Estimated by a model fitted to DFT

| crystal | space group | system | theory | remark | result |
|---|---|---|---|---|---|
| monoclinic HfO2 | P21/c | Ca on Hf's site next to interstitial N | estimated HSE06 | - | stabilization energy of the pair in Ca_Hf(-2) + N_i(-3) → Ca_Hf–N_i(-5) -0.92 eV |
| α-quartz SiO2 | - | Ca_Si-Sn_Si complex | ML-predicted HSE06 | - | energy released by the reaction Ca_Si(+1) + Sn_Si(0) → Ca_Si–Sn_Si(+1) 0.55 eV |
| β-Ga2O3 | C2/m | Na-on-Ga substitution in the first coordination shell of the F interstitial | surrogate HSE06 | shallow levels aren't counted | 0/-1 thermodynamic level (from VBM) 1.25 eV |
| Si | - | vacancy-assisted Ru on Si sites (with V_Si), q = -2, diamond-cubic | ML-estimated r2SCAN | - | diffusion barrier 1.72 eV |
| wurtzite GaN | - | F atom at an interstitial site beside Mo replacing a Ga atom | surrogate HSE06 | - | energy gain upon Mo_Ga(+3) + F_i(-1) → Mo_Ga–F_i(+2) 1.68 eV |
| InP | F-43m | migration of interstitial Ge, zinc-blende, charge 0 | estimated r2SCAN | - | rate-limiting migration barrier 0.8 eV |
| HfZrO4 | Pc | Hf_Zr-V_Hf complex, an ordered alloy | estimated HSE06 | - | pair binding energy at total charge -4 0.19 eV |
| CdTe | F-43m | migration of interstitial Ru, zinc-blende, charge +2 | ML-r2SCAN | - | hopping barrier for long-range diffusion 0.75 eV |
| cubic ZnSe | - | substitutional germanium on the zinc sublattice paired with yttrium in place of one zinc atom | ML-predicted HSE06 | shallow levels aren't counted | thermodynamic +3/+1 level above the valence band 1.03 eV |
| 4H-SiC | P63mc | Pt on C's site next to interstitial vanadium (V, which isn't a vacancy) | estimated hybrid DFT (HSE06) | - | pair binding energy for neutral defects (energy cost of separating the pair) 2.27 eV |
| theta-Al2O3 | - | As_O-Zr_Al pair | ML-estimated HSE06 | - | binding energy, neutral complex from neutral partners 3.21 eV |
| periclase (MgO) | - | substitutional Li on the Mg sublattice next to a K atom at an interstitial site | ML-estimated HSE06 | - | reaction energy gain for Li_Mg(0) + K_i(+1) → Li_Mg–K_i(+1) 0.58 eV |
| wurtzite ZnO | P63mc | nearest-neighbour pair of one Fe atom in place of a host Zn atom and substitutional N on the O site | surrogate HSE06 | - | binding energy of the neutral pair 1.52 eV |
| rutile (TiO2) | - | P on the Ti site paired with an extra, interstitial N atom | ML-estimated HSE06 | - | binding energy in the neutral charge state 1.62 eV |
| GaAs | F-43m | C migration by the interstitial mechanism, zinc-blende, charge +2 | surrogate r2SCAN | - | kinetic barrier to long-range diffusion 0.98 eV |
| bixbyite In2O3 | Ia-3 | Be on In's site next to Sb on In's site | estimated HSE06 | - | neutral complex dissociation energy 2.4 eV |